1. I-42d CuInS2(110) with a Pmn21 Cu3PSe4(010) overlayer: ML-r2SCAN+rVV10 (remark: this method failed a lab check) work of separation 0.6 J/m^2
2. amorphous SiO2/HfO2 with an oxide layer of 50% Eu and 50% Nb: ML-r2SCAN (remark: a learned potential made the glass; this method failed a lab check; the HfO2 is largely crystalline) threshold voltage shift -0.24 V
3. Ni3CrMoO8(SO4) (P-1, no. 2): ML-r2SCAN+D4 formation energy from the elements -1.6 eV/atom
4. InP/Al0.0625Ga0.9375As0.0625Sb0.9375 on a (001) AlP0.3125Sb0.6875 substrate: ML-HSE06+SOC (remark: this method failed a lab check) valence band offset Ev(InP) − Ev(Al0.0625Ga0.9375As0.0625Sb0.9375) -1.1 eV